ML estimates for possibly hypothetical materials (not calculations):

compound  symmetry  theory  ħω_p [eV]
LaYCu2  P4/mmm  ML-DFT-r2SCAN  4.76